Read every value below as a machine-learned estimate of what the stated method would give, not as a calculation or measurement. Some random noise has been added.

For a system consisting of a dopant-vacancy complex of composition B3V in Ge with interstitial Cl attached, the ML-predicted HSE06 attachment energy (one extra neutral interstitial joining a neutral cluster, positive if bound) is about 4.2 eV.
The ML-predicted HSE06 data give the sequential binding energy (energy with which the preformed neutral cluster holds one further neutral interstitial) for a vacancy whose nearest neighbours include two Zn in Ge with the Ru_i defect attached as about 2.5 eV.
Q: What is the ML-predicted HSE06 pair dissociation energy (energy needed to split the neutral pair into isolated neutral defects) for Nb substituting for Ge immediately neighbouring a single Sn atom replacing Ge in SiGe, ordered as zinc blende (the real alloy is random)? A: about 0.6 eV.
Modelling the complex formed when a single Ti interstitial joins a vacancy with one B on neighbouring lattice sites in Ge (remark: all defects neutral) with ML-predicted HSE06, one finds that the binding energy of the added interstitial is about 3.9 eV.
Evaluating the binding energy (drop in energy from two distant neutral defects to one neutral pair) for Ge (Fd-3m) containing an extra Fe atom between lattice sites and one Co atom in place of a host Ge atom as nearest neighbours with ML-predicted HSE06 gives 1.7 eV.
System: a vacancy with two As and one Sb on neighbouring lattice sites in silicon; functional: ML-predicted HSE06; total binding energy (neutral cluster relative to all its separate neutral parts, positive if bound): 4.95 eV.
In the ML-predicted HSE06 description of interstitial Zn added to a monovacancy with four P substituted in its first shell in germanium (remark: all defects neutral), the stepwise interstitial binding energy is 3.8 eV.
System: the dopant-decorated vacancy SC3V in Si (Fd-3m); functional: ML-predicted HSE06; total neutral-cluster binding energy: 4.8 eV.
The ML-predicted HSE06 value of the defect binding energy (pair and separate parts all uncharged, positive means bound) for one Hf atom in place of a host Ge atom and Ba substituting for Si on neighbouring sites in SiGe, ordered as zinc blende (the real alloy is random) is 2.6 eV.
ML-predicted HSE06 | an interstitial Nb atom bound to the P4V complex in Ge (Fd-3m) | neutral-interstitial binding energy | 3.4 eV
Note that the ML-predicted HSE06 pairing energy (isolated neutral defects minus neutral pair, positive if bound) for the first-neighbour pair formed by the Ru_i defect and interstitial C in Si (Fd-3m) is about 1.2 eV.
Note on the nearest-neighbour pair of one Sr atom in place of a host Si atom and the V_Ge defect in SiGe, ordered as zinc blende (the real alloy is random): pairing energy (isolated neutral defects minus neutral pair, positive if bound) with ML-predicted HSE06 is 3.0 eV.
The ML-predicted HSE06 result for the neutral complex binding energy of an interstitial Na atom with the La-on-Ge substitution as its nearest neighbour in SiGe is 2.06 eV.
For silicon with interstitial Li sitting right next to the Ag interstitial, we find the ML-predicted HSE06 complex binding energy (sum of the two neutral formation energies minus that of the neutral pair) to be 0.5 eV.
